Surrogate-model predictions

{"formula": "fcc palladium (110) on cubic Pd₃Sn (111)", "xc": "ML-predicted r²SCAN+rVV10", "ideal work of separation [J/m^2]": 3.02}
{"formula": "P6422 TaSi2(0001) on Fd-3m ZrMo2(111)", "xc": "ML-predicted r²SCAN+rVV10", "ideal work of separation [J/m^2]": 5.05}
{"formula": "C49-structured hafnium disilicide (101)/tantalum (110) interface", "xc": "ML-predicted r²SCAN+rVV10", "remark": "this method has passed no lab check, and failed one on pairs that react", "ideal work of separation [J/m^2]": 4.06}
{"formula": "Al(111) on In2O3(01−12) (corundum structure)", "xc": "ML-predicted r²SCAN+rVV10", "remark": "this method failed a lab check: a work of adhesion's change between two substrates", "ideal work of separation [J/m^2]": 2.09}
{"formula": "trigonal titanium diselenide (0001) on tetragonal magnesium fluoride (100)", "xc": "ML-predicted r²SCAN+rVV10", "remark": "this method failed a lab check: work of separation", "ideal work of separation [J/m^2]": 0.21}
{"formula": "P63/m PrBr3(10-11) on P4/nmm BiOI(001)", "xc": "ML-predicted r²SCAN+rVV10", "ideal work of separation [J/m^2]": 0.19}
{"formula": "Immm Rb2PtS2(011) on Pnma CuSbS2(001)", "xc": "ML-predicted r²SCAN+rVV10", "ideal work of separation [J/m^2]": 0.54}
{"formula": "Fm-3m Ag(110) on P4/mmm NbRu(101)", "xc": "ML-predicted r²SCAN+rVV10", "ideal work of separation [J/m^2]": 2.58}
{"formula": "titanium disilicide (010) (C49 type)/ruthenium (0001) interface", "xc": "ML-predicted r²SCAN+rVV10", "remark": "this method has passed no lab check, and failed one on pairs that react", "ideal work of separation [J/m^2]": 4.76}
{"formula": "bcc tantalum (100) on orthorhombic distrontium silicide (100)", "xc": "ML-predicted r²SCAN+rVV10", "remark": "this method failed a lab check: work of separation", "ideal work of separation [J/m^2]": 1.47}
{"formula": "Td-WTe₂ (001) on tetragonal dinickel boride (110)", "xc": "ML-predicted r²SCAN+rVV10", "ideal work of separation [J/m^2]": 1.63}
{"formula": "Fm-3m VN(100) on I4/mcm V5Si3(110)", "xc": "ML-predicted r²SCAN+rVV10", "ideal work of separation [J/m^2]": 3.07}
{"formula": "hafnium oxide (001) (Pbca) on tetragonal zirconia (100)", "xc": "ML-predicted r²SCAN+rVV10", "ideal work of separation [J/m^2]": 2.12}
{"formula": "CsCl-type NdCd (110) on hexagonal YCuO₂ (10-10)", "xc": "ML-predicted r²SCAN+rVV10", "remark": "this method failed a lab check: work of separation", "ideal work of separation [J/m^2]": 1.38}
{"formula": "Pnnm PtGe2(110) on F-43m InAs(100)", "xc": "ML-predicted r²SCAN+rVV10", "remark": "this method failed a lab check: work of separation", "ideal work of separation [J/m^2]": 1.52}
{"formula": "Im-3m Ir3Ge7(100) on I41/amd ThCl4(001)", "xc": "ML-predicted r²SCAN+rVV10", "remark": "this method failed a lab check: work of separation", "ideal work of separation [J/m^2]": 0.51}